Estimated by a model fitted to DFT

ML-estimated HSE06 predicts that N_C with a neighbouring V_C, q = -2 in SiC [P63mc] (4H) has a migration barrier of 3.77 eV.

ML-predicted r2SCAN gives the 0 state of Te substituting O and migrating via a O vacancy in Al2O3 (θ-phase) a migration barrier of 4.16 eV.